| Formula | Theory | Remark | Formation energy [eV/atom] |
|---|---|---|---|
| ZnO-SiO2 glass (molar ratio 87:13) | ML-r2SCAN+rVV10 | a learned potential made the glass | -1.8 |
| N40Ni39H21 glass (2.855 g/cc) | ML-r2SCAN+rVV10 | a learned potential made the glass | 0.2 |
| amorphous Ta74Sr26 oxide | ML-r2SCAN+rVV10 | a learned potential made the glass | -3.2 |
| glassy Co45La25Nb25Sb5 | ML-r2SCAN | a learned potential made the glass | 0.0 |